ML-DFT (r2SCAN) predicts that a neutral O vacancy in YPd2O4 (I41/a) (O-rich) has a formation energy E_f of 2.5 eV.
ML-r2SCAN and r2SCAN+rVV10 gives monoclinic NaZn2Cr2O10H3 (C2/m) a static relative permittivity of 10.
ML-r2SCAN+rVV10 with HSE06 band edges predicts that the point defect In_i in monoclinic potassium indium arsenide (K3In2As3) (P2_1/m) (remark: further charges may be stable) has an ε(0/-) − E_v of 1.1 eV.
ML-r2SCAN+rVV10 gives monoclinic Ga7InSb4As4 (001) (Pm) a surface formation energy of 0.7 J/m2.
ML-hybrid DFT (HSE06) predicts that Ga–Ge–Si–Te–Se glass (35 at.% Ga, 13 at.% Ge, 7 at.% Si, 38 at.% Te and 7 at.% Se) (remark: a learned potential made the glass) has a predicted electronic band gap ignoring tail states of 1.8 eV.
an ML model of a learned potential gives Si-Ta-O-N glass (cation ratio Si:Ta = 67:33, N/(N+O) = 0.14) a mass density (ρ) of 4.0 g cm⁻³.
ML-DFT (r2SCAN) gives K2Zn3Cl8 (C2/m) a compression modulus of 18 GPa.
ML-DFT (r2SCAN) predicts that InGa3Ag24Pd15Au5 (Immm) has an ω_p of 5.2 eV.
ML-DFT (r2SCAN) gives the Cd3V–a-ZrO2 interface (remark: a learned potential made the glass; this method failed a lab check) a Φ_m,eff of 3.9 eV.
ML-r2SCAN+rVV10 with HSE06 band edges gives a TlBiTe2(10-14) [R-3m]/Fe2O3(01-12) [R-3c] stack a band offset VBM(TlBiTe2) − VBM(Fe2O3) of 1.9 eV.
an ML model of a learned potential predicts that Ga–Si–Se glass (12 at.% Ga, 17 at.% Si and 71 at.% Se) has a mass density (ρ) of 3.7 g cm⁻³.
ML-hybrid DFT (HSE06) predicts that As–Sb–Te–Se–S glass (16 at.% As, 11 at.% Sb, 15 at.% Te, 26 at.% Se and 32 at.% S) (remark: a learned potential made the glass) has a predicted electronic band gap ignoring tail states of 1.8 eV.